Note: every value here is a machine-learned estimate of the named method's result; none was calculated or measured. Some random noise has been added.

With ML-DFT-HSE06, the E_bind (neutral defects, isolated defects minus complex) for the complex formed by a Cl interstitial and Sr at the Ti position (Cl_i–Sr_Ti) in anatase titanium(IV) oxide (I4_1/amd, No. 141) is 1.5 eV.
Note that the ML-DFT-HSE06 binding energy (positive if they attract) (between neutral defects) for Ru on Ge's site next to Y on Ge's site in diamond-cubic Ge (Fd-3m) is 1.3 eV.
Going by ML-DFT-HSE06, the attachment energy (one extra neutral interstitial joining a neutral cluster, positive if bound) for diamond cubic Si (Fd-3m) containing one N atom in an interstitial position attached to a vacancy decorated with four C on adjacent substitutional sites should be 2.07 eV.
Here the best-site segregation energy (interface minus semiconductor interior) for an extra Co atom between lattice sites at the YZn/Si(110) interface (remark: an idealized interface) is given by ML-DFT-r2SCAN as about -2.3 eV.
The segregation energy (final minus initial energy as the dopant leaves the semiconductor interior for the best interface site) for Sc at an interstitial site at the buried interface of ZrZn (relaxed from COD 1540230)-covered Ge(110) (remark: an idealized interface), according to ML-DFT-r2SCAN, is -1.9 eV.
The impurity-modified work of separation for a film of Sn(100) on MnP-type PtSi(111) with S at 5.3 atoms per nm² at the interface (remark: not checked against measurements), according to ML-DFT-r2SCAN, is about 0.76 J m⁻².
If you need the total cluster binding energy for a cluster of one Ge and two N substituted next to a vacancy in silicon-I (remark: all defects neutral), ML-DFT-HSE06 gives about 5.14 eV.
Turning to Nb on Ge's site next to interstitial B in diamond-cubic Ge (Fd-3m), the ML-DFT-HSE06 pairing energy (neutral defects, > 0 is attractive) amounts to 1.8 eV.
The predicted sequential binding energy (energy with which the preformed neutral cluster holds one further neutral interstitial) for one Fe atom in an interstitial position trapped by the Sn3V complex in diamond cubic elemental silicon (No. 227), using ML-DFT-HSE06, is 2.34 eV.
For the complex formed when an extra Ag atom between lattice sites joins the dopant-decorated vacancy Sn2V in diamond cubic elemental silicon (remark: all defects neutral), we find the ML-DFT-HSE06 stepwise interstitial binding energy to be 3.1 eV.
For the Pb(111)/B-terminated aluminium diboride-type ZrB₂(0001) junction incorporating 1.3e15 atoms/cm² of B (remark: this method has passed no lab check, and failed one on pairs that react), the interfacial work of separation (both surfaces relaxed, impurity retained by the one that binds it more strongly) expected from ML-r2SCAN+rVV10 is 1.1 J m⁻².
For the H interstitial at the interface of Si(100) with an overlayer of Ca₅Ge₃ (remark: an idealized interface), ML-DFT-r2SCAN gives the best-site segregation energy as -1.2 eV.
